Surrogate-model predictions

{"compound": "wurtzite ZnO", "system": "1NN complex of Re on the Zn sublattice with a single Cu atom replacing Zn", "method": "surrogate HSE06", "pair binding energy at total charge +3 [eV]": 0.14}
{"compound": "monoclinic HfO2", "space_group": "P21/c", "system": "C atom occupying a Hf site next to a Na atom occupying a Hf site", "method": "ML-predicted HSE06", "remark": "shallow levels aren't counted", "+1/0 ionization level above the VBM [eV]": 0.6}
{"compound": "germanium", "system": "nearest-neighbor pair of N at a Ge site and a Cr atom occupying a Ge site", "method": "ML-estimated HSE06", "remark": "shallow levels aren't counted", "depth of the 0/-1 level below the CBM [eV]": 0.39}
{"compound": "hafnon, HfSiO4", "system": "complex of lanthanum on the hafnium site and niobium on the silicon site", "method": "ML-HSE06", "binding energy of the neutral pair [eV]": 4.58}
{"compound": "rhombohedral LaAlO3", "system": "Zr on Al's site next to a vacancy of La", "method": "ML-estimated HSE06", "remark": "shallow levels aren't counted", "location of ε(+2/+1) above the valence band edge [eV]": 0.15}
{"compound": "α-Al2O3", "space_group": "R-3c", "system": "nearest-neighbor pair of C on the O site and Be replacing an Al atom", "method": "ML-estimated HSE06", "energy gain upon Be_Al(-1) + C_O(-1) → Be_Al–C_O(-2) [eV]": -0.66}
{"compound": "wurtzite AlN", "system": "one Si atom in place of a host Al atom in the first coordination shell of the Mn_Al substitutional defect", "method": "ML-HSE06", "remark": "shallow levels aren't counted", "position of the +3/+2 level above the VBM [eV]": 0.03}
{"compound": "Al", "space_group": "Fm-3m", "system": "vacancy-mediated B diffusion, fcc, on Al's site, paired with a vacancy of Al", "method": "surrogate r2SCAN", "energy barrier for diffusion (excluding formation) [eV]": 1.22}
{"compound": "diamond", "system": "interstitial W, q = +2", "method": "ML-predicted HSE06", "rate-limiting migration barrier [eV]": 3.41}
{"compound": "α-quartz SiO2", "system": "+3 state of the interstitial Cr atom", "method": "estimated r2SCAN", "rate-limiting migration barrier [eV]": 0.48}
{"compound": "beta-Ga2O3", "space_group": "C2/m", "system": "interstitial K next to interstitial Mn", "method": "surrogate HSE06", "remark": "shallow levels aren't counted", "transition level above valence band (+4/+3) [eV]": 1.05}
{"compound": "zircon, ZrSiO4", "system": "Zn_Si-V_Si pair", "method": "surrogate HSE06", "binding energy (positive if they attract) (between neutral defects) [eV]": 1.34}
{"compound": "CuAu-I ordered InGaAs2", "space_group": "P-4m2", "system": "Al on the Ga sublattice with Ge on the Ga sublattice as its nearest neighbour, an ordered alloy", "method": "ML-HSE06", "energy gain upon Al_Ga(0) + Ge_Ga(+1) → Al_Ga–Ge_Ga(+1) [eV]": -0.03}
{"compound": "2H-MoS2", "system": "first-neighbour pair formed by N at a site normally held by S and Ag at a site normally held by Mo", "method": "surrogate HSE06", "remark": "shallow levels aren't counted", "transition level above valence band (0/-1) [eV]": 0.35}
{"compound": "BAs", "space_group": "F-43m", "system": "interstitial H diffusion, zinc-blende, charge -1", "method": "ML-r2SCAN", "long-range migration barrier [eV]": 1.1}
{"compound": "ZrO2", "space_group": "P21/c", "system": "migration of interstitial manganese, monoclinic, charge +1", "method": "ML-HSE06", "migration energy [eV]": 2.86}